# Learned estimates of DFT results for known or invented materials (not simulated directly)

tetragonal Ti₂Ir₄AlSr in P4/mmm, (001) slab
functional: ML-r²SCAN
work function: 1.97 eV

monoclinic Sc₄Sn₂Bi in P2/m
functional: ML-r²SCAN
predicted bandgap: 0.00 eV

monoclinic palladium diselenide in P2₁/c
functional: ML-HSE06
predicted bandgap: 0.98 eV

triclinic Si₁₀H₃₀N₄NiO₆ in P-1
functional: ML-r2SCAN+rVV10
electron effective mass m*: 12.7 m₀

orthorhombic Y₂Ir₃Al in Cmmm, (131) slab
functional: ML-r²SCAN
surface energy: 1.63 J m⁻²

triclinic Mg₂ZrV₂O₆ in P-1, temperature: 300 K
functional: ML-r2SCAN+U
monoisotopic lattice thermal conductivity: 9.9 W/m-K

orthorhombic SrGa₂P₂ in Fmm2, point defect Hᵢ
functional: an ML model of the study of a defect (r2SCAN, against HSE06's band edges)
remark: further charges may be stable
defect formation energy (DFE) with EF at the center of the band gap, under defect-favoring growth conditions: 1.35 eV

TmTiSi in P63/mmc, (20-23) surface
functional: ML-r²SCAN
work function: 3.51 eV

non-crystalline SiO₂-P₂O₅-MgO (molar ratio 77.9:16.3:5.8)
functional: ML-r2SCAN with HSE06's shift
remark: a learned potential made the glass; this method failed a lab check
predicted band gap energy by the Tauc method: 7.62 eV

AgCu2TaS4 in P-42m, (001) surface, from the bulk band edges
functional: ML-HSE06
ionization potential (IP): 4.76 eV

trigonal RaCd₂As₂ in P-3m1
functional: ML-r2SCAN+rVV10
electron effective mass m*: 0.077 m₀

monoclinic Zn₂InAl₃Se₈ in C2, temperature: 300 K
functional: ML-r2SCAN+rVV10
monoisotopic lattice thermal conductivity: 5.5 W/m-K